material=Fe2Ga3O10V, property=ML-estimated bulk modulus, value=188 GPa
material=Cr0.95La0.05OCl, property=ML-estimated dielectric constant, value=4.9
material=Sn2.76Si0.24As2, property=ML-estimated energy gap, value=0.31 electron volts
material=Li2O4SnSr, property=ML-estimated energy gap, value=5.00 electron volts